monoclinic Ba3Bi2O6Se2Ti [C2/m] | ML-DFT-HSE06 | ε_inf 6.31